| Crystal | Symmetry | Case | Functional | Remark | Result |
|---|---|---|---|---|---|
| As20Ga33Ge22Se25 glass | - | - | ML-r2SCAN+rVV10 | a learned potential made the glass | tensile modulus 58 GPa |
| Mg16TiSn7Si8P32 | I-4 | (110) surface | ML-r²SCAN | - | surface energy 0.88 J/m² |
| amorphous In13Te77Se10 | - | - | ML-r2SCAN with HSE06's shift | a learned potential made the glass; this method failed a lab check | predicted Tauc-plot optical bandgap 0.63 eV |
| Mg0.61Al0.22Si0.17O1.28 glass | - | - | ML-HSE06 | a learned potential made the glass | predicted electronic band gap taking tail states into account 4.87 eV |
| cubic SnNb6Sb | Pm-3, cubic | (110)-oriented surface | ML-r²SCAN | - | vacuum work function 4.07 eV |
| monolayer α-In2Se3 (octahedral In down) on VS2 | - | - | ML-r2SCAN+rVV10 | - | work of adhesion W_adh for rigid separation 0.25 J/m² |
| Al0.9375Ga0.0625As0.9375Sb0.0625/In0.8125Al0.1875As0.6875P0.3125 on GaAs(001) | - | - | ML-HSE06 + SOC | this method failed a lab check | valence-band offset (Al0.9375Ga0.0625As0.9375Sb0.0625 minus In0.8125Al0.1875As0.6875P0.3125) -0.35 eV |
| Cu(111) on CaWO4(112) (scheelite structure) | - | - | ML-r2SCAN+rVV10 with HSE06 band edges | - | n-type barrier height 1.39 eV |
| In0.3125Ga0.6875As0.4375P0.5625/ZnxCd1−xS (x = 0.375) (substrate: GaAs(001)) | - | - | ML-HSE06 + SOC | this method failed a lab check | conduction-band offset (Zn0.375Cd0.625S minus In0.3125Ga0.6875As0.4375P0.5625) -0.33 eV |
| CoSn(0001)/triclinic HfZrO4(001) [baddeleyite (001)] | - | - | ML-r2SCAN+rVV10 with HSE06 band edges | this method failed a lab check | n-type barrier height 1.54 eV |
| Ba4Zn3CoNi2Pd2 | Fmm2 | - | ML-r2SCAN+rVV10 | - | elastic shear modulus 16.5 GPa |
| cubic Ti3CaC4 | Pm-3m, cubic | - | ML-r²SCAN | - | direction-averaged coefficient of linear thermal expansion (CLTE) at room temperature 8.5 10⁻⁶/K |
| tetragonal Ta4N5 | P4_2/nmc, tetragonal | - | ML-r²SCAN | - | direction-averaged coefficient of linear thermal expansion (CLTE) at room temperature 5.8 10⁻⁶/K |
| Sr4H7 | P-43m | - | ML-r²SCAN | - | incompressibility 33.1 GPa |
| Mo(110) coating on Ti-terminated Ti2SC(0001) | - | - | ML-r2SCAN+rVV10 | this method failed a lab check | interfacial work of separation 4.74 J/m² |
| orthorhombic Ga2SiTe5 | Imm2, orthorhombic | (001)-oriented surface, from the bulk band edges | ML-HSE06 | - | IP 5.18 eV |
| monoclinic Cd2ZnSe3 | Cc, monoclinic | Zn vacancy, in the growth that favours it most | ML-r2SCAN+rVV10 with HSE06 band edges | further charges may be stable | formation energy with the Fermi level at midgap 1.58 eV |
| orthorhombic Ga3Ti4Y2N3 | Cmcm, orthorhombic | (110)-oriented surface | ML-PBEsol | - | surface energy 1.84 J/m² |
| rhombohedral RhAgO2 | R-3m, rhombohedral | C dopant on an O site | ML-HSE06 | further charges may be stable | E(0/-1) - E_VBM 1.31 eV |
| beta-Ca | - | W in dilute solid solution | ML-r²SCAN | - | dissolution energy from the elemental solute 2.30 eV |
| monoclinic In2Ti2O | C2/m, monoclinic | - | ML-PBEsol | - | incompressibility 104 GPa |
| triclinic CeMn2P4O14 | P-1, triclinic | - | ML-r2SCAN+U | - | incompressibility 72 GPa |
| Sr6B2C | Fm-3m | - | ML-r²SCAN | - | predicted VBM–CBM gap 0.00 eV |
| Rb3Pd8Hg | P21/m | - | ML-r²SCAN | - | incompressibility 61 GPa |